Machine-learning estimates for possibly hypothetical materials (not calculations).

| Crystal | Symmetry | System | Functional | Remark | Result |
|---|---|---|---|---|---|
| Pt₂Ni₃Te | P4/nmm | - | ML-DFT-r2SCAN | - | plasma frequency 4.1 eV |
| In₀.₃₇₅Ga₀.₆₂₅As₀.₁₂₅Sb₀.₈₇₅/In₀.₀₆₂₅Al₀.₉₃₇₅As₀.₅₆₂₅Sb₀.₄₃₇₅ heterojunction on InP(001) | - | - | ML-HSE06 + SOC | this method failed a lab check | hole barrier from the first layer into the second 1.0 eV |
| CdTi₈Sr₄Ba₁₆O₃₉ | Cmc2₁ | - | ML-HSE06+D3 | - | estimated band gap 3.8 eV |
| In₅Zn₂Y₄(001) | P2/m | - | ML-DFT-r2SCAN | - | surface energy 1.1 J/m2 |
| a-(Al₂O₃)₀.₄₄₉(MgO)₀.₃₉₁(SiO₂)₀.₁₅₉ | - | - | ML-DFT-r2SCAN | a learned potential made the glass | static dielectric constant 8 |
| Sc₃YO₆ | P2₁/m | magnesium-for-yttrium substitution | ML-DD-RSH-CAM | further charges may be stable | transition level above valence band (0/-1) 1.5 eV |
| TiMn3Co4O12 | R3c | - | ML-DFT-r2SCAN | - | mean electron effective mass 3 m_e |
| AgTaO₃/Sr₀.₅Pb₀.₅TiO₃ heterojunction on CaZrO₃(001) | - | - | an ML model of a dielectric-dependent hybrid + SOC | this method failed a lab check | hole barrier from the first layer into the second -0.4 eV |